Learned estimates of DFT results for known or invented materials (not calculations)

formula & space group & system & method & remark & result \\
\hline
amorphous Al$_2$Mg$_2$O$_5$–InAs interface & - & - & ML-r2SCAN with hybrid band edges & a learned potential made the glass; this method failed a lab check & conduction band discontinuity (Al$_2$Mg$_2$O$_5$ relative to InAs) 3.3 eV \\
Zr3Mo on amorphous SiO2 & - & - & ML-r²SCAN & a learned potential made the glass; this method failed a lab check & effective work function (EWF) 3.6 eV \\
InZr2N2 & C2/m & (131) surface & ML-r²SCAN & - & surface energy 1.1 J/m^2 \\
non-crystalline K$_{63}$Te$_{11}$Se$_{26}$ (at.%) & - & - & ML-r2SCAN+rVV10 & a learned potential made the glass & formation energy -1.1 eV atom⁻¹ \\
non-crystalline Hf$_{0.41}$Ga$_{0.33}$Si$_{0.26}$O$_{1.335}$N$_{0.334}$ & - & - & ML-r2SCAN+rVV10 & a learned potential made the glass & formation energy -2.6 eV atom⁻¹ \\
tetragonal YSc$_3$Ti$_3$O$_{12}$ & P$\bar{4}$ & oxygen vacancy hopping, ion charge: -2, path: the easiest & ML-r2SCAN on a learned potential's paths & - & migration energy ΔE$_m$ 0.5 eV \\
cubic Na$_2$LiGdCl$_6$ & Fm$\bar{3}$m & - & ML-r2SCAN+rVV10 & - & hole effective mass 2.1 m_0 \\
cubic Ca$_3$PI$_3$(100) slab & I4$_1$32 & - & ML-r²SCAN & - & VBM depth below vacuum 4.9 eV \\